Surrogate-model predictions

## cubic Ca(100)/tetragonal SrWO4(101)
ML-r²SCAN+rVV10 results
remark: this method failed a lab check: work of separation
work of separation W_sep: 0.81 J m⁻²

## Sb(0001)/TiSi2(010) (C49 structure) interface
ML-r²SCAN+rVV10 results
remark: this method has passed no lab check, and failed one on pairs that react
work of separation W_sep: 0.96 J m⁻²